Surrogate-model predictions

Calculations on the Fe$_{Zn}$–F$_{i}$ complex in sphalerite ZnTe with ML-estimated DFT-HSE06 yield an association energy (Fe$_{Zn}$[0] + F$_{i}$[0] ⇌ (Fe$_{Zn}$-F$_{i}$)[0], > 0 is attractive) of 0.35 eV.

With estimated DFT-HSE06, we obtain for the B$_{Y}$–O$_{i}$ complex in cubic Y$_2$O$_3$ [#206] an association energy (B$_{Y}$[1+] + O$_{i}$[0] ⇌ (B$_{Y}$-O$_{i}$)[1+], > 0 is attractive) of 0.93 eV.

With ML-DFT-HSE06, we obtain for C on N's site next to Zn on Al's site in wurtzite AlN [P63mc] (remark: shallow levels aren't counted) a (4+/3+) thermodynamic transition level above the valence band edge of 0.85 eV.

Calculations on the Te$_{C}$–N$_{i}$ complex in 4H-SiC with ML-predicted DFT-HSE06 yield an association energy (Te$_{C}$[0] + N$_{i}$[1-] ⇌ (Te$_{C}$-N$_{i}$)[1-], > 0 is attractive) of 0.42 eV.

Calculations on the Hf$_{W}$–Ta$_{W}$ complex in 2H-WSe$_2$ with estimated DFT-HSE06 yield an association energy (Hf$_{W}$[0] + Ta$_{W}$[1-] + h⁺ ⇌ (Hf$_{W}$-Ta$_{W}$)[0], > 0 is attractive) of 0.13 eV.

Calculations on the In$_{Zr}$–N$_{O}$ complex in monoclinic ZrO$_2$ with estimated DFT-HSE06 yield an association energy (In$_{Zr}$[1-] + N$_{O}$[3+] ⇌ (In$_{Zr}$-N$_{O}$)[2+], > 0 is attractive) of 1.33 eV.

With surrogate DFT-HSE06, we obtain for the N$_{O}$–Mn$_{i}$ complex in ZrHfO$_4$ [#7] (an ordered alloy) an association energy (N$_{O}$[1-] + Mn$_{i}$[3+] ⇌ (N$_{O}$-Mn$_{i}$)[2+], > 0 is attractive) of 1.67 eV.

With ML-predicted DFT-HSE06, we obtain for the Sr$_{Ga}$–Mn$_{i}$ complex in wurtzite GaN [#186] an association energy (Fermi energy at the valence band edge, > 0 is attractive) of 0.93 eV.

Calculations on the Pd$_{Si}$–Li$_{i}$ complex in diamond cubic Si with ML-predicted DFT-HSE06 yield an association energy (Pd$_{Si}$[0] + Li$_{i}$[1+] ⇌ (Pd$_{Si}$-Li$_{i}$)[1+], > 0 is attractive) of 0.32 eV.

Calculations on the Cr$_{i}$–Li$_{i}$ complex in zinc-blende AlAs [#216] with ML-DFT-HSE06 yield an association energy (Cr$_{i}$[2+] + Li$_{i}$[1+] ⇌ (Cr$_{i}$-Li$_{i}$)[3+], > 0 is attractive) of -0.53 eV.

With ML-predicted DFT-HSE06, we obtain for the Na$_{Ge}$–Cu$_{i}$ complex in diamond-cubic Ge an association energy (Na$_{Ge}$[1-] + Cu$_{i}$[1+] ⇌ (Na$_{Ge}$-Cu$_{i}$)[0], > 0 is attractive) of 0.96 eV.

With surrogate DFT-r2SCAN, we obtain for C$_{i}$ diffusion in θ-Al$_2$O$_3$ (2+ charge state) a migration barrier of 1.2 eV.

Calculations on interstitial Fe next to interstitial Mn in bixbyite In2O3 [Ia-3] with ML-DFT-HSE06 yield an association energy (Fe$_{i}$[2+] + Mn$_{i}$[3+] ⇌ (Fe$_{i}$-Mn$_{i}$)[5+], > 0 is attractive) of -1.46 eV.

With estimated DFT-HSE06, we obtain for Ga on O's site next to interstitial vanadium (V, which isn't a vacancy) in wurtzite ZnO [P63mc] (remark: shallow levels aren't counted) a (6+/4+) thermodynamic transition level above the valence band edge of 0.03 eV.

With surrogate DFT-r2SCAN, we obtain for vacancy-mediated O diffusion on the N sublattice in β-Si$_3$N$_4$ (4+ charge state) a migration barrier of 3.36 eV.

With ML-predicted DFT-HSE06, we obtain for the V$_{Si}$–F$_{i}$ complex in α-quartz SiO$_2$ an association energy (V$_{Si}$[4-] + F$_{i}$[1-] ⇌ (V$_{Si}$-F$_{i}$)[5-], > 0 is attractive) of -1.56 eV.